Approximate values from a learned model (not first-principles results):

ML-r2SCAN+rVV10 predicts that 1L WSe2 on a Nb2CS2 electrode has an unrelaxed work of separation W_sep of 0.36 J/m2.
ML-r2SCAN+rVV10 gives 1L ZrS2 on an Ag(111) electrode an unrelaxed work of separation W_sep of 0.85 J/m2.